Learned estimates of DFT results:

When La$_{5}$Mn$_{3}$Zn$_{2}$Pt (I4/mmm) is calculated with ML-r2SCAN meta-GGA, the smallest principal value of unscreened ħω_p is 1.7 eV.